- InCSbS6 (space group P-31c): ML-r²SCAN shifted to the HSE06 gap long-wavelength index of refraction 2.71
- AlRh5 (space group Cmmm): ML-r2SCAN meta-GGA product of resistivity and electron mean free path along the least favourable axis 12.4 ×10⁻¹⁶ Ω m²
- AlPt4CuSc2 (space group R-3m): ML-r2SCAN meta-GGA R at λ = 650 nm 64.2 %
- ScInGe2 (space group Pnma): ML-r2SCAN meta-GGA optical absorption per unit volume of a small spherical particle in water between 700 and 1350 nm 3.25 μm²/μm³